Rough figures, taken from calculations and perturbed at random

[approximate HSE06] gallium arsenide, complex of a beryllium dopant on a gallium site and hydrogen at an interstitial site (Be_Ga–H_i): binding energy (positive if they attract) (Be_Ga(-1) + H_i(+1) → Be_Ga–H_i(0)) = 0.63 eV